Learned estimates of DFT results for possibly hypothetical materials (not calculations):

Calculations on YScOS2 [C2/m] (at 300 K) with ML-r2SCAN yield a phonon frequency at which cumulative κ_lat reaches 90% of the total of 221 cm⁻¹.

Calculations on NpBiSe4S [C2, No. 5] (for T = 300 K) with ML-r2SCAN+rVV10 yield a phonon frequency at which cumulative κ_lat reaches 90% of the total of 89 cm⁻¹.

With ML-r2SCAN, we obtain for HgAlMoS4 [Imma] (at 300 K) a phonon frequency at which cumulative κ_lat reaches 90% of the total of 209 cm⁻¹.

With ML-r2SCAN, we obtain for RbIO4 [I41/a] (at 300 K) a phonon frequency at which cumulative κ_lat reaches 90% of the total of 94 cm⁻¹.

Calculations on K3LaCo4Te4O24 [P-31c, No. 163] (for T = 300 K) with ML-r2SCAN+U yield a phonon frequency at which cumulative κ_lat reaches 90% of the total of 211 cm⁻¹.

With ML-r2SCAN+rVV10, we obtain for BiSCl [P6_3mc, No. 186] (for T = 300 K) a phonon frequency at which cumulative κ_lat reaches 90% of the total of 101 cm⁻¹.

With ML-r2SCAN, we obtain for Cu2SiO4 [R-3, No. 148] (for T = 300 K) a phonon frequency at which cumulative κ_lat reaches 90% of the total of 136 cm⁻¹.

Calculations on MgAl4O8 [R-3m, No. 166] (for T = 300 K) with ML-r2SCAN+U yield a phonon frequency at which cumulative κ_lat reaches 90% of the total of 307 cm⁻¹.

With ML-r2SCAN, we obtain for Hg3TiS6 [R3, No. 146] (for T = 300 K) a phonon frequency at which cumulative κ_lat reaches 90% of the total of 100 cm⁻¹.

With ML-r2SCAN+U, we obtain for Ca3CdV2(CO3)6 [P-1, No. 2] (for T = 300 K) a phonon frequency at which cumulative κ_lat reaches 90% of the total of 182 cm⁻¹.

With ML-r2SCAN, we obtain for BeZnGe2As4 [I-4, No. 82] (for T = 300 K) a phonon frequency at which cumulative κ_lat reaches 90% of the total of 107 cm⁻¹.

Calculations on Cs2UO4 [I4/mmm] (at 300 K) with ML-r2SCAN yield a phonon frequency at which cumulative κ_lat reaches 90% of the total of 346 cm⁻¹.

With ML-r2SCAN+U, we obtain for Cs14Sc8Ti3Co7O43 [P1, No. 1] (for T = 300 K) a phonon frequency at which cumulative κ_lat reaches 90% of the total of 189 cm⁻¹.

With ML-r2SCAN, we obtain for CuAuF4 [I4/mcm, No. 140] (for T = 300 K) a phonon frequency at which cumulative κ_lat reaches 90% of the total of 148 cm⁻¹.

With ML-r2SCAN+rVV10, we obtain for Sr3GeO [Pm-3m, No. 221] (for T = 300 K) a phonon frequency at which cumulative κ_lat reaches 90% of the total of 201 cm⁻¹.

Calculations on Gd3CuSiS7 [P63] (at 300 K) with ML-r2SCAN yield a phonon frequency at which cumulative κ_lat reaches 90% of the total of 86 cm⁻¹.